Estimates for ideal, clean interfaces

P-6m2 NbN(10-10)/Pnnm PtO2(010) interface / surrogate r2SCAN+rVV10 (remark: this method failed a lab check: work of separation) / interfacial work of separation: 1.85 J/m^2
Pm-3n Nb3Ge(111) on P21/m TaSe3(10-1) / surrogate r2SCAN+rVV10 / interfacial work of separation: 2.39 J/m^2
Fm-3m PtIn2(111)/P-62m SrP(10-10) interface / surrogate r2SCAN+rVV10 (remark: this method failed a lab check: work of separation) / interfacial work of separation: 1.38 J/m^2
P63/mmc C(0001) on Pmn21 Ag3PS4(010) / surrogate r2SCAN+rVV10 (remark: this method failed a lab check: work of separation) / interfacial work of separation: 0.26 J/m^2
Fm-3m Co2FeAl(111)/P63/mmc InSe(0001) interface / surrogate r2SCAN+rVV10 (remark: this method failed a lab check: work of separation) / interfacial work of separation: 1.46 J/m^2
Pm-3m ZrRu(100)/Fm-3m YH2(111) interface / surrogate r2SCAN+rVV10 / interfacial work of separation: 3.34 J/m^2
Ccce AuSn4(110)/R-3 Y6WO12(01-12) interface / surrogate r2SCAN+rVV10 (remark: this method failed a lab check: work of separation) / interfacial work of separation: 1.01 J/m^2
Fm-3m Co2FeAl(111)/Im-3m Cr(100) interface / surrogate r2SCAN+rVV10 / interfacial work of separation: 4.55 J/m^2
Pnma NiSi(011)/Fm-3m NbC(100) interface / surrogate r2SCAN+rVV10 / interfacial work of separation: 2.22 J/m^2
C2/c BiO2(100) on I41/amd SrCu2O2(100) / surrogate r2SCAN+rVV10 / interfacial work of separation: 1.25 J/m^2
P4/mmm TiAl(110)/Pmmn Cu3Ge(100) interface / surrogate r2SCAN+rVV10 / interfacial work of separation: 2.83 J/m^2
P4/mmm MnGa(001) on Fm-3m KH(110) / surrogate r2SCAN+rVV10 (remark: this method failed a lab check: work of separation) / interfacial work of separation: 0.96 J/m^2
Pnma BaCu2Se2(101) on P-3m1 CaMg2Bi2(0001) / surrogate r2SCAN+rVV10 / interfacial work of separation: 0.74 J/m^2
Pm-3m HoRh(111)/Fm-3m LaH2(111) interface / surrogate r2SCAN+rVV10 / interfacial work of separation: 2.25 J/m^2
Fm-3m ScB12(110) on Pm-3m Ti3AlC(100) / surrogate r2SCAN+rVV10 / interfacial work of separation: 4.69 J/m^2
Pm-3n Mo3Ga(100) on Pm-3m TmAu(100) / surrogate r2SCAN+rVV10 / interfacial work of separation: 3.76 J/m^2